Compound  Space group  System  Theory  Remark  Result
Ho2SiO4Se  Pbcm  -  ML-r²SCAN  -  CBM effective mass 1.37 m_0
SrAlTaO5  C2/c  neutral Ta vacancy, Ta-rich  ML-r²SCAN  -  formation energy E_f 16.49 eV
Si0.6875Ge0.25Sn0.0625/Si0.46875Ge0.53125 on Si0.75Ge0.25(110)  -  -  ML-HSE06 + spin-orbit coupling  this method failed a lab check  valence band step from Si0.46875Ge0.53125 to Si0.6875Ge0.25Sn0.0625 -0.05 eV
Ta3Tl2Cl9  C2/m  O_Cl center, in the growth that favours it most  ML-r²SCAN+rVV10 with HSE06 band edges  further charges may be stable  E_form (E_F at midgap) 0.46 eV
C6H8CaN2O4S  Cmcm  -  ML-r²SCAN+rVV10  -  CBM effective mass 3.8 m_0
CaTl2GeTe4  I-42m  -  ML-G0W0 with spin-orbit coupling  -  estimated bandgap 0.94 eV
Mg11Sn3P8O24  P-1  (1-12) surface, from the bulk band edges  ML-HSE  -  ionization energy 4.79 eV
amorphous Si79Co21 oxide  -  -  ML-r²SCAN+rVV10  a learned potential made the glass  formation energy per atom -2.80 eV atom⁻¹